The numbers that follow are not calculations or measurements: all are machine-learned estimates of what the specified method would give. Some random noise has been added.

Our ML-estimated HSE estimate of the binding energy of the complex for neutral defects (positive = bound) for an Al interstitial complexed with a Na interstitial (Alᵢ–Naᵢ) in rutile TiO₂ (P4₂/mnm, #136) is 0.28 eV.
Modelling a Fe interstitial defect adjacent to substitutional Te on the O site (Fe_i–Te_O) in beta-Ga2O3 (C2/m, #12) with ML-estimated HSE, one finds that the binding energy (neutral defects, isolated defects minus complex) is -0.6 eV.
Property: binding energy (positive if they attract) (between neutral defects); system: the Fe-Fe pair (Fe$_{\mathrm{i}}$–Fe$_{\mathrm{Sr}}$) in tetragonal STO (I4/mcm); ML-estimated HSE value: 2.3 eV.
Method: ML-estimated HSE; property: E_b for neutral defects (energy released on pairing); structure: a chlorine interstitial defect complexed with a molybdenum interstitial defect in zinc-blende SiC; value: 2.0 eV.
Property: pair dissociation energy (energy needed to split the neutral pair into isolated neutral defects); system: an added nickel atom on top of the layer directly beside silicon at a site normally held by Se in single-layer WSe2; ML-estimated HSE value: 2.44 eV.
Within ML-estimated HSE, the binding energy (positive = bound) for neutral defects for a Nb interstitial paired with a Cl-for-As substitution in aluminum arsenide (AlAs) comes to about 0.3 eV.
The ML-estimated HSE functional places the binding energy (separated minus paired, all defects neutral) for one chromium atom in place of a host Mo atom next to one silver atom adsorbed on the sheet in single-layer MoS2 at about 1.5 eV.
The entry for a fluorine dopant on an oxygen site next to a zinc interstitial (F_O–Zn_i) in anatase TiO2 (I4_1/amd) records the ML-estimated HSE binding energy Eb (positive means attraction) for neutral defects as -0.5 eV.
The ML-estimated HSE data give the Eb for neutral pair from neutral constituents (energy released on pairing) for the Mn(Ti)–N(O) pair in rutile TiO2 as about 1.7 eV.
The ML-estimated HSE functional places the complex binding energy (neutral pair from neutral constituents, isolated defects minus complex) for H on Sb's site next to interstitial Ta in zinc-blende GaSb (F-43m) at 1.9 eV.
Within ML-estimated HSE, the association energy for neutral pair from neutral constituents (energy released on pairing) for the complex formed by cobalt on the lanthanum site and vanadium on the lanthanum site in A-La2O3 comes to 1.26 eV.
The ML-estimated HSE association energy for neutral pair from neutral constituents (> 0 is attractive) for a pair made of a sulfur-on-tellurium substitution and an arsenic-on-cadmium substitution in cadmium telluride is 0.29 eV.
Estimated E_bind for neutral defects (positive = bound) for C in an interstitial position next to Cu in an interstitial position in fluorite ceria (ML-estimated HSE): 3.05 eV.
The ML-estimated HSE result for the complex binding energy (neutral pair from neutral constituents, isolated defects minus complex) of Na(i)-La(Mg) in magnesia is 0.6 eV.
What does ML-estimated HSE give for the pair binding energy (neutral pair from neutral constituents, positive means attraction) of the P-Mn pair (P_O–Mn_i) in rutile tin dioxide (P4_2/mnm)? about 2.75 eV.
